Machine-learning estimates, not calculations

surrogate r2SCAN gives the +2 state of Ta(i) in SiC (3C) a migration barrier of 1.84 eV.
ML-r2SCAN gives As interstitial [+3] in Y3Al5O12 (garnet) a migration barrier of 1.21 eV.